Within ML-r2SCAN with HSE06 band edges, a N-on-Cu substitution (N(Cu)) in Na3HfZr2Cu3Se9 (No. 1) (growth conditions most conducive to defect formation) (remark: further charges may be stable) is found to have a formation energy with Fermi level in mid gap of 2.66 eV.
Within ML-r2SCAN with HSE06 band edges, a Ge-on-Ga substitution (Ge(Ga)) in AgZn2GaSe4 (No. 121) (growth conditions most conducive to defect formation) (remark: further charges may be stable) is found to have a formation energy with Fermi level in mid gap of 0.43 eV.
Within ML-r2SCAN with HSE06 band edges, the N self-interstitial (N(i)) in GeSi2N4 (No. 166) (growth conditions most conducive to defect formation) (remark: further charges may be stable) is found to have a formation energy with Fermi level in mid gap of 5.25 eV.
The H interstitial (H(i)) in GaAlO3 (No. 148) was studied in an ML model of the study of a defect (r2SCAN, against HSE06's band edges) (remark: further charges may be stable), where its defect's formation energy in mid-gap, under the growth that favours it equals 1.27 eV.
Within ML-r2SCAN with HSE06 band edges, a Zn antisite on the In site (Zn(In)) in defect chalcopyrite zinc indium selenide (growth conditions most conducive to defect formation) (remark: further charges may be stable) is found to have a formation energy with Fermi level in mid gap of 0.48 eV.
The H interstitial (H(i)) in cobalt triarsenide (CoAs3) (No. 204) was studied in an ML model of the study of a defect (r2SCAN, against HSE06's band edges) (remark: further charges may be stable), where its defect's formation energy in mid-gap, under the growth that favours it equals 1.45 eV.
Br vacancy in Sc(BrO3)(SeO4) (P3) (in the growth that favours it most) was studied in ML-r2SCAN with HSE06 band edges (remark: further charges may be stable), where its formation energy with Fermi level in mid gap equals 3.60 eV.
Within an ML model of the study of a defect (r2SCAN, against HSE06's band edges), a F-on-O substitution (F(O)) in NaTl(SeO4)2 (No. 12) (remark: further charges may be stable) is found to have a defect's formation energy in mid-gap, under the growth that favours it of 0.55 eV.
Within ML-r2SCAN with HSE06 band edges, a Ba vacancy defect (Vac(Ba)) in BaGe7P10 (No. 1) (growth conditions most conducive to defect formation) (remark: further charges may be stable) is found to have a formation energy with Fermi level in mid gap of 1.83 eV.
A Tm-on-Ba substitution (Tm(Ba)) in barium zincate (BaZnO2) (No. 152) (growth conditions most conducive to defect formation) was studied in ML-r2SCAN with HSE06 band edges (remark: further charges may be stable), where its formation energy with Fermi level in mid gap equals 0.71 eV.
Within an ML model of the study of a defect (r2SCAN, against HSE06's band edges), a Si-on-N substitution (Si(N)) in Hf3S3N2 (No. 63) (remark: further charges may be stable) is found to have a defect's formation energy in mid-gap, under the growth that favours it of 3.66 eV.
A N-on-S substitution (N(S)) in titanium(IV) sulfide (TiS2) (No. 164) (growth conditions most conducive to defect formation) was studied in ML-r2SCAN+rVV10 with HSE06 band edges (remark: further charges may be stable), where its formation energy with Fermi level in mid gap equals 1.27 eV.
The Na interstitial (Na(i)) in Ge3SiO8 (No. 154) was studied in an ML model of the study of a defect (r2SCAN, against HSE06's band edges, with one trapped carrier's self-interaction removed) (remark: further charges may be stable), where its defect's formation energy in mid-gap, under the growth that favours it equals -0.52 eV.
Within an ML model of the study of a defect (r2SCAN+rVV10, against HSE06's band edges, with one trapped carrier's self-interaction removed), a Cu-on-Cd substitution (Cu(Cd)) in MgCdSe2 (No. 115) (remark: further charges may be stable) is found to have a defect's formation energy in mid-gap, under the growth that favours it of 0.58 eV.
Na on Zn's site in CdZnSi2P4 (I-4) was studied in an ML model of the study of a defect (r2SCAN, against HSE06's band edges, with one trapped carrier's self-interaction removed) (remark: further charges may be stable), where its defect's formation energy in mid-gap, under the growth that favours it equals 1.03 eV.
Within an ML model of the study of a defect (r2SCAN, against HSE06's band edges), a Fe-on-S substitution (Fe(S)) in YCdIn2GaS6 (No. 15) (remark: further charges may be stable) is found to have a defect's formation energy in mid-gap, under the growth that favours it of 2.10 eV.
Within an ML model of the study of a defect (r2SCAN, against HSE06's band edges), B on a lattice site (B(Si)) in silicon (Si) (No. 227) (remark: further charges may be stable) is found to have a defect's formation energy in mid-gap, under the growth that favours it of 0.83 eV.
Within an ML model of the study of a defect (r2SCAN, against HSE06's band edges), a Ca-on-La substitution (Ca(La)) in RbLaTh2O6 (No. 11) (remark: further charges may be stable) is found to have a defect's formation energy in mid-gap, under the growth that favours it of -0.15 eV.
Interstitial Cu in Ca3Si8P14 (P21/c) (in the growth that favours it most) was studied in ML-r2SCAN with HSE06 band edges (remark: further charges may be stable), where its formation energy with Fermi level in mid gap equals 0.80 eV.
Within ML-r2SCAN with HSE06 band edges, a Sc-on-Hf substitution (Sc(Hf)) in hafnia (HfO2) (No. 14) (growth conditions most conducive to defect formation) (remark: further charges may be stable) is found to have a formation energy with Fermi level in mid gap of -0.20 eV.
F on Se's site in TeSe2 (R-3m) (in the growth that favours it most) was studied in ML-r2SCAN+rVV10 with HSE06 band edges (remark: further charges may be stable), where its formation energy with Fermi level in mid gap equals 0.36 eV.
The H interstitial (H(i)) in LaBiV2O8 (No. 82) (growth conditions most conducive to defect formation) was studied in ML-r2SCAN with HSE06 band edges (remark: further charges may be stable), where its formation energy with Fermi level in mid gap equals 0.25 eV.
Within an ML model of the study of a defect (r2SCAN, against HSE06's band edges), the S self-interstitial (S(i)) in BaCuPaS4 (No. 11) (remark: further charges may be stable) is found to have a defect's formation energy in mid-gap, under the growth that favours it of 0.94 eV.
Within ML-r2SCAN with HSE06 band edges, a Dy-on-Ca substitution (Dy(Ca)) in Aurivillius-phase calcium bismuth tantalate (No. 36) (growth conditions most conducive to defect formation) (remark: further charges may be stable) is found to have a formation energy with Fermi level in mid gap of -0.66 eV.
Within ML-r2SCAN+rVV10 with HSE06 band edges, a Li-on-Hg substitution (Li(Hg)) in HgCd2S3 (No. 9) (growth conditions most conducive to defect formation) (remark: further charges may be stable) is found to have a formation energy with Fermi level in mid gap of 0.36 eV.
Within ML-r2SCAN with HSE06 band edges, an Al-on-Zn substitution (Al(Zn)) in Zn3O(SeO4)2 (No. 166) (growth conditions most conducive to defect formation) (remark: further charges may be stable) is found to have a formation energy with Fermi level in mid gap of 0.51 eV.
A Ge vacancy defect (Vac(Ge)) in germanium carbide (GeC) (No. 186) (growth conditions most conducive to defect formation) was studied in ML-r2SCAN with HSE06 band edges (remark: further charges may be stable), where its formation energy with Fermi level in mid gap equals 5.83 eV.
Within ML-r2SCAN with HSE06 band edges, a La-on-Ca substitution (La(Ca)) in calcium gallate (CaGa2O4) (No. 14) (growth conditions most conducive to defect formation) (remark: further charges may be stable) is found to have a formation energy with Fermi level in mid gap of -1.06 eV.
Within ML-r2SCAN with HSE06 band edges, a Cl-on-O substitution (Cl(O)) in tricalcium tungstate (Ca3WO6) (No. 148) (growth conditions most conducive to defect formation) (remark: further charges may be stable) is found to have a formation energy with Fermi level in mid gap of 0.26 eV.
Within ML-r2SCAN+rVV10 with HSE06 band edges, Hf on Y's site in Y2Se3 (Fddd) (in the growth that favours it most) (remark: further charges may be stable) is found to have a formation energy with Fermi level in mid gap of -0.54 eV.
Within ML-r2SCAN with HSE06 band edges, a Se-on-Br substitution (Se(Br)) in TbBi2O4Br (No. 123) (growth conditions most conducive to defect formation) (remark: further charges may be stable) is found to have a formation energy with Fermi level in mid gap of 0.45 eV.
Within ML-r2SCAN with HSE06 band edges, a Mn-on-Ca substitution (Mn(Ca)) in BaCa7Ti16O40 (No. 42) (growth conditions most conducive to defect formation) (remark: further charges may be stable) is found to have a formation energy with Fermi level in mid gap of 0.19 eV.